ML-r2SCAN with hybrid band edges predicts that amorphous AlTaO4 on monolayer WSe2 (remark: a learned potential made the glass; this method failed a lab check) has an electron barrier of 0.73 eV. ML-r2SCAN with hybrid band edges gives a-Si0.8Zr0.2O2 in contact with 3C-SiC (remark: a learned potential made the glass; this method failed a lab check) an electron barrier of 3.28 eV. ML-r2SCAN with hybrid band edges gives a-Zr0.9Zn0.1O1.38N0.35 in contact with GaN (remark: a learned potential made the glass; this method failed a lab check) an electron barrier of 0.86 eV. ML-r2SCAN with hybrid band edges gives a-Lu0.7Si0.3S1.65 in contact with 4H-SiC (remark: a learned potential made the glass; this method failed a lab check) an electron barrier of 0.62 eV. ML-r2SCAN with hybrid band edges gives amorphous Zr0.6Ta0.4O2.2 on GaN (remark: a learned potential made the glass; this method failed a lab check) an electron barrier of 1.32 eV. ML-r2SCAN with hybrid band edges gives a-NbYO4 in contact with Ge (remark: a learned potential made the glass; this method failed a lab check) an electron barrier of 1.72 eV. ML-r2SCAN with hybrid band edges predicts that a-Lu0.8Hf0.2O1.6 in contact with 4H-SiC (remark: a learned potential made the glass; this method failed a lab check) has an electron barrier of 0.19 eV. ML-r2SCAN with hybrid band edges gives amorphous Sm2O3 on SiGe (remark: a learned potential made the glass; this method failed a lab check; 4f levels left out) an electron barrier of 1.77 eV. ML-r2SCAN with hybrid band edges gives a-Bi0.8Y0.2O1.5 in contact with ML MoS2 (remark: a learned potential made the glass; this method failed a lab check) an electron barrier of 1.41 eV. ML-r2SCAN with hybrid band edges predicts that amorphous Si0.6Al0.4N1.2 on Ga2AsP (remark: a learned potential made the glass; this method failed a lab check) has an electron barrier of 1.45 eV. ML-r2SCAN with hybrid band edges predicts that amorphous B0.8Hf0.2O1.37N0.15 on 3C-SiC (remark: a learned potential made the glass; this method failed a lab check) has an electron barrier of 3.31 eV. ML-r2SCAN with hybrid band edges predicts that a-Si0.6Tb0.4O1.8 in contact with GaN (remark: a learned potential made the glass; this method failed a lab check; 4f levels left out) has an electron barrier of 3.05 eV.